Neural-network predictions (not simulated directly):

Calculations on Zn₁₁Ge₉Ga₂O₂₂(OH)₂ in C2/m with ML-r2SCAN+U yield a bulk modulus of 53 GPa.
With ML-DFT-r2SCAN, we obtain for Ca₃ScTc₂NiAs in P4mm a bulk modulus of 61 GPa.